Surrogate-model predictions

α-quartz SiO2, nearest-neighbor pair of tellurium in place of one oxygen atom and a magnesium atom occupying a silicon site by ML-predicted HSE06 (remark: shallow levels aren't counted) => transition level above valence band (+2/+1) 1.71 eV
β-Si3N4, nearest-neighbor pair of a missing N atom and Re in place of one Si atom by estimated HSE06 (remark: shallow levels aren't counted) => transition level above valence band (0/-1) 3.17 eV
quartz-type GeO2, first-neighbour pair formed by the Ag-on-Ge substitution and Hf at a site normally held by Ge by estimated HSE06 (remark: shallow levels aren't counted) => transition level for -2/-3 relative to the VBM 3.76 eV
hexagonal GaN, V_Ga-Na_i pair by estimated HSE06 (remark: shallow levels aren't counted) => ε(+1/0) referenced to the valence band edge 0.71 eV
HfZrO4 (Pc), nearest-neighbour pair of O at an interstitial site and the Y_Hf substitutional defect, an ordered alloy by ML-HSE06 (remark: shallow levels aren't counted) => transition level above valence band (-1/-3) 2.4 eV
β-Ga2O3 (C2/m), Cl-on-O substitution adjacent to interstitial F by ML-predicted HSE06 (remark: shallow levels aren't counted) => +2/+1 thermodynamic level (from VBM) 0.34 eV
bixbyite Y2O3, 1NN complex of the Se_O substitutional defect with a single Ba atom replacing Y by ML-predicted HSE06 (remark: shallow levels aren't counted) => transition level above valence band (0/-1) 1.84 eV
orthorhombic Si2N2O, single Si atom replacing N with the Zr_Si substitutional defect as its nearest neighbour by ML-predicted HSE06 (remark: shallow levels aren't counted) => transition level above valence band (+4/+3) 0.41 eV
wurtzite BeO, C occupying one O site in the first coordination shell of Fe on the Be sublattice by estimated HSE06 (remark: shallow levels aren't counted) => ε(+4/+3) referenced to the valence band edge 0.59 eV
zinc-blende GaSb (F-43m), P at a site normally held by Sb directly beside the V_Ga defect by ML-predicted HSE06 (remark: shallow levels aren't counted) => -1/-2 ionization level above the VBM 0.25 eV
bixbyite In2O3, nearest-neighbor pair of a Zr_In substitution and Ca substituting for In by ML-HSE06 (remark: shallow levels aren't counted) => position of the +1/0 level above the VBM 0.32 eV
cubic AlAs, Nb_Al-Se_As pair by surrogate HSE06 (remark: shallow levels aren't counted) => transition level above valence band (+2/+1) 0.5 eV
polar orthorhombic HfO2, Sr substituting for Hf paired with a single Co interstitial at nearest-neighbour distance by ML-predicted HSE06 (remark: shallow levels aren't counted) => E(-1/-2) − E_VBM 4.68 eV
zinc-blende SiGe, Si vacancy next to interstitial C, an ordered alloy by ML-HSE06 (remark: shallow levels aren't counted) => energy of the 0/-1 transition above the valence band top 0.57 eV
hexagonal La2O3, nearest-neighbor pair of a Zr_La substitution and a fluorine atom occupying an oxygen site by ML-HSE06 (remark: shallow levels aren't counted) => transition level above valence band (+2/0) 4.69 eV
4H-SiC, 1NN complex of the B-on-Si substitution with Mg at a site normally held by Si by surrogate HSE06 (remark: shallow levels aren't counted) => -1/-2 ionization level above the VBM 1.2 eV
α-Al2O3, single Li atom replacing Al directly beside Ca at a site normally held by Al by estimated HSE06 (remark: shallow levels aren't counted) => -2/-3 level relative to the VBM 2.53 eV
bulk hexagonal BN, substitutional Cd on the B site paired with Ga on the B sublattice at nearest-neighbour distance by ML-estimated HSE06 (remark: shallow levels aren't counted) => 0/-1 charge-state transition energy above the VBM 2.08 eV
antiferrodistortive SrTiO3, Si_Ti-Zn_Ti pair by ML-predicted HSE06 (remark: shallow levels aren't counted) => position of the 0/-2 level above the VBM 0.83 eV
rutile (TiO2), V_Ti-K_i complex by ML-estimated HSE06 (remark: shallow levels aren't counted) => transition level above valence band (+1/-1) 1.19 eV
B4 ZnO, nearest-neighbour configuration of an interstitial Cr atom and interstitial Co by estimated HSE06 (remark: shallow levels aren't counted) => E(+5/+4) − E_VBM 0.17 eV
cubic BAs, F on As's site next to interstitial Cu by surrogate HSE06 (remark: shallow levels aren't counted) => transition level for +1/0 relative to the VBM 0.78 eV
w-AlN, Sc at a site normally held by Al next to Sn on the Al sublattice by surrogate HSE06 (remark: shallow levels aren't counted) => transition level above valence band (+1/-1) 4.36 eV
diamond, O in place of one C atom paired with a Fe_i interstitial by ML-predicted HSE06 (remark: shallow levels aren't counted) => 0/-1 ionization level above the VBM 3.68 eV